Output of a DFT surrogate (not first-principles results):

When Al₆In₁₂Mg₃Y₂₈ in Immm is calculated with ML-r²SCAN, the plasma frequency is 1.23 eV.
When F₂FeH in Cmc2₁ is calculated with ML-r2SCAN+U, the shear modulus is 26.9 GPa.
When a film of YB₁₂ on InAlAs₂(001) is calculated with ML-r2SCAN with HSE06 band edges (remark: this method failed a lab check), the electron barrier is 0.42 eV.
When In on Sn's site in Ca2SnO4 in Pbam is calculated with ML-r2SCAN with HSE06 band edges (remark: further charges may be stable), the transition level above valence band (+1/0) is 0.69 eV.
We ran ML-r²SCAN on Li3Y6Ta3Al4Ga2N18 in Pnma and found that its electronic permittivity by r2SCAN is 6.16.
We ran ML-r2SCAN+rVV10 on glassy Al₁₃.₅W₁₂.₆Ti₅.₃O₆₈.₆ (remark: a learned potential made the glass) and found that its formation energy is -2.72 eV/atom.
When Tl2TeO3 in Pban is calculated with ML-DD-r2SCANH with spin-orbit coupling, the predicted band gap is 3.28 eV.
We ran ML-r²SCAN on glassy Si₂₇.₅Ba₈.₇O₆₃.₈ (remark: a learned potential made the glass) and found that its static dielectric constant is 6.93.